Estimates, from a fitted model

compound | ML-estimated highest optical phonon frequency [cm-1]
calcium iron hydride (Ca2FeH6) 1800
Rb6Sr4In2Re3F32 590
copper nickel oxide (Cu7NiO8) 590
CsAuSi2 510
potassium vanadium nickel selenide (KVNi2Se4) (Ama2) 330
Na2Ag3Cl5 200
potassium cesium scandium fluoride (KCs2ScF6) 490
Gd-Ru-Pt compound GdRuPt (F-43m) 220
neodymium gadolinium oxide (NdGdO3) 590
lanthanum manganese oxide (La1.9Mn0.1O3) 550
Rb2NiH4(SeO5)2 2000
Ti0.95Si0.05N 620
CaTiP2O8 1200
Ba8Mn4Fe3Co3O21 660
potassium niobium oxide (K2Nb4O11) 970
lithium cadmium arsenide (Li4CdAs2) 380
NdZn3P3 330
MgC2N2 2300
cesium nickel oxide (Cs2NiO2) (I4/mmm) 660
lanthanum gadolinium vanadium oxide (La0.5Gd0.5VO4) 890
LuSCl 320
NdCoTe3 210
InSbSO2 560
NiCl2O8 1300